Machine-learning estimates, not calculations

4H-silicon carbide, Zn at the C position neighboring Mn at the C position by ML-predicted HSE06 -> pairing energy (neutral defects, positive = bound) 1.9 eV
w-aluminum nitride, interstitial Mn atom neighboring an interstitial C atom by ML-estimated HSE06 -> pairing energy (C<sub>i</sub>[2+] + Mn<sub>i</sub>[2+] ⇌ (C<sub>i</sub>–Mn<sub>i</sub>)[4+], positive = bound) -1.26 eV
monoclinic hafnium oxide, O interstitial neighboring Mg at the Hf position by surrogate HSE06 -> pairing energy (Mg<sub>Hf</sub>[0] + O<sub>i</sub>[+] ⇌ (Mg<sub>Hf</sub>–O<sub>i</sub>)[+], positive = bound) 1.33 eV
wurtzite gallium nitride, Ge at the Ga position neighboring As at the Ga position by estimated HSE06 -> pairing energy (E<sub>F</sub> at the CBM, positive = bound) 0.14 eV
monoclinic zirconia (P2<sub>1</sub>/c), Zr antisite on the O site neighboring Cl at the O position by ML-HSE06 -> pairing energy (Cl<sub>O</sub>[0] + Zr<sub>O</sub>[2-] ⇌ (Cl<sub>O</sub>–Zr<sub>O</sub>)[2-], positive = bound) 0.88 eV
α-Al2O3 (R-3c), Ca on Al's site next to F on O's site by surrogate HSE06 -> pairing energy (E<sub>F</sub> at the VBM, positive = bound) 0.02 eV
β-gallium oxide (C2/m), Mo at the Ga position neighboring Li at the Ga position by ML-HSE06 -> pairing energy (E<sub>F</sub> at the CBM, positive = bound) 0.11 eV